Learned estimates of DFT results for known or invented materials (not first-principles results).

GeSb3Se2Y6 (C2/m)
functional: ML-r2SCAN+rVV10
ω_p: 3.30 eV

BrCl6MoS6 (P-1)
functional: ML-r2SCAN+U+rVV10
estimated energy band gap: 1.48 eV

KSrAsO3 (P213), temperature: 300
functional: ML-DFT-r2SCAN
isotopically pure average lattice thermal conductivity at 300 K (r2SCAN, BTE): 0.80 W/m·K

N3RuSr3 (Cmcm)
functional: ML-DFT-r2SCAN
ΔH_f: -0.74 eV atom⁻¹

ScPt/ZnS(001) interface
functional: ML-r2SCAN with HSE06 band edges
remark: this method failed a lab check
electron Schottky barrier: 0.86 eV

zirconium hafnium lanthanum titanium oxide glass (Zr0.42Hf0.27La0.2Ti0.11O1.9)
functional: ML-r2SCAN+rVV10
remark: a learned potential made the glass
gravimetric density: 6.56 g/cc

bilayer Fe3S4
functional: ML-r2SCAN+rVV10
remark: this method failed a lab check
work of separation W_sep: 0.381 J/m²

P-3m1 Ta2C(01-11)/P-3m1 MgI2(0001) contact
functional: ML-r2SCAN+rVV10 with HSE06 band edges
remark: this method failed a lab check
electron Schottky barrier: 0.92 eV

a-SiO2/a-HfO2 heterostructure with a ternary oxide interlayer of 75 cation% Sc and 25 cation% B
functional: ML-DFT-r2SCAN
remark: a learned potential made the glass; this method failed a lab check; the HfO2 is largely crystalline
change in threshold voltage: -0.127 V

Ac2Se3 (Pnma)
functional: ML-r2SCAN and r2SCAN+rVV10
electronic dielectric constant: 7.06

Pm-3m YZn(100) with a Fm-3m Ag(111) overlayer, coincidence cell 3
functional: ML-r2SCAN+rVV10
remark: this method failed a lab check
W_sep: 2.38 J/m²

TaOsS4 (2L)
functional: ML-r2SCAN+rVV10
remark: this method failed a lab check
work of separation W_sep: 0.362 J/m²